Values estimated by a neural network for possibly hypothetical materials (not simulated directly).

Within ML-r2SCAN+rVV10, melt-quenched amorphous indium-arsenic-selenium (20 at.% In, 47 at.% As and 33 at.% Se) (remark: a learned potential made the glass) is found to have a Young's modulus E of 30 GPa.
Within ML-r²SCAN, Na3Al3VSi5 (Immm, orthorhombic) is found to have a shear modulus of 28 GPa.
melt-quenched amorphous Ti16.3Si10.1Al8.3O65.3 was studied in ML-r2SCAN+rVV10 (remark: a learned potential made the glass), where its dens. equals 3.1 g/cm^3.
NiAl(110) [Pm-3m] on a Ta2GaC(0001) [P63/mmc] substrate was studied in ML-r2SCAN+rVV10 (remark: this method failed a lab check), where its interface separation energy equals 4.5 J/m2.
Li4HBr2Cl (Pmn21, orthorhombic) was studied in ML-r2SCAN+rVV10, where its hole mass equals 4 mₑ.
The Fe–Si exchange defect in Fe2Si (P-3m1, trigonal) (charge: 0) was studied in ML-r²SCAN, where its energy required to interchange two atoms on nearby lattice sites equals 0.9 eV.
amorphous Hf0.8Zr0.2O1.22N0.52 on Si was studied in ML-r2SCAN with hybrid band edges (remark: a learned potential made the glass; this method failed a lab check), where its conduction band offset of Hf0.8Zr0.2O1.22N0.52 with respect to Si equals 0.9 eV.
Cs2SrMnBr6 (Fm-3m, cubic) was studied in ML-r2SCAN+U+rVV10, where its hole mass equals 2.5 mₑ.
Within ML-r2SCAN+rVV10, Ag4Sn2Se5 (R-3m, rhombohedral) is found to have a predicted band gap of 0.0 eV.
Within ML-r2SCAN+rVV10 with HSE06 band edges, an YCuO2(10-10) [P63/mmc]/Si(111) [Fd-3m] junction, fit 3 is found to have a valence band offset of YCuO2 with respect to Si of -1.6 eV.
SbO(VO4) (P212121, orthorhombic) was studied in ML-HSE06, where its high-frequency relative permittivity equals 3.6.
ScPdSb(110) [F-43m] on a BaF2(111) [Fm-3m] substrate was studied in ML-r2SCAN+rVV10 (remark: this method failed a lab check), where its interface separation energy equals 0.8 J/m2.
Within ML-r2SCAN+rVV10, CaSe (Fm-3m, cubic) is found to have an α_V/3 at 300 K of 13 ppm/°C.
The (010) surface of TlAgZn2As2S6 (I222) was studied in ML-r²SCAN, where its VBM depth below vacuum equals 5.8 eV.
Within ML-r2SCAN+rVV10, Ca3PN(100) [Pm-3m] on a LaCu2(0001) [P6/mmm] substrate (remark: this method failed a lab check) is found to have an interface separation energy of 1.9 J/m2.
Within ML-r2SCANh, TlCdBSe3S3 (P1) (remark: without LO-TO splitting) is found to have a top zone-centre optical mode of 775 cm⁻¹.
Mg4Ni15Sn (R3m, rhombohedral) was studied in ML-r²SCAN, where its ω_p equals 3.4 eV.
Within ML-r2SCAN+rVV10, the (01-15) face of Pb2Sb2Te3 (R-3m, rhombohedral) is found to have a work function of 4.3 eV.
Within an ML model of a dielectric-dependent hybrid+SOC, the β-Ga0.5Al1.5O3/β-Ga2O3 heterojunction on β-Ga2O3(−201) (remark: this method failed a lab check) is found to have a valence band offset of β-Al1.5Ga0.5O3 with respect to β-Ga2O3 of -0.3 eV.
Se in Al at 700 K was studied in ML-r²SCAN, where its free energy of grain boundary segregation equals -0.9 eV.
Ti2AlC(0001) [P63/mmc] on a LiCl(100) [Fm-3m] substrate was studied in ML-r2SCAN+rVV10 (remark: this method failed a lab check), where its interface separation energy equals 0.7 J/m2.
the TeO2(100)/Ta(110) interface was studied in ML-r2SCAN+rVV10 with HSE06 band edges, where its n-type Schottky barrier height equals 1.8 eV.
Within ML-r2SCAN with HSE06 band edges, tin at the potassium position (Sn_K) in KCd2GaTe4 (I-42m, tetragonal) (remark: further charges may be stable) is found to have a trap level E_t − E_v (+/0) of 0.9 eV.
Ta and Y on each other's sites in YTaSe4 (P2/c) (charge: 0) was studied in ML-r²SCAN, where its energy required to interchange two atoms on nearby lattice sites equals 1.7 eV.
Within ML-r²SCAN, Tl8HfMo6O24 (C2/m) (at 300 K) is found to have a κ_L (isotopically pure) of 0.5 W/m-K.
the ML MoS2/TaN(100) interface was studied in ML-r2SCAN+rVV10, where its unrelaxed interfacial cleavage energy equals 1.6 J/m2.
Within ML-r²SCAN, a CdTa/a-SiO2 stack (remark: a learned potential made the glass) is found to have a work of separation with slabs frozen at the interface geometry of 0.3 J/m2.
Within ML-HSE06+SOC, the GaSb/Ga0.1875Al0.8125As heterojunction on InP(001) (remark: this method failed a lab check) is found to have a conduction band offset of Al0.8125Ga0.1875As with respect to GaSb of -0.2 eV.
Ca14AlBi (P-6m2) was studied in ML-r²SCAN, where its shear modulus equals 11 GPa.
Nickel at the sodium position (Ni_Na) in Na2HfS3 (C2/m, monoclinic) was studied in ML-r2SCAN+rVV10 with HSE06 band edges (remark: further charges may be stable), where its trap level E_t − E_v (0/-) equals 2.4 eV.
Within ML-r²SCAN, SrCa3Zr8N8O8 (R-3m, rhombohedral) is found to have an isotopically pure average lattice thermal conductivity at 300 K (r2SCAN, BTE) of 8 W/m-K.
Within ML-HSE06, Mg2TlMn2F10 (P4/m, tetragonal) is found to have a predicted band gap of 4.8 eV.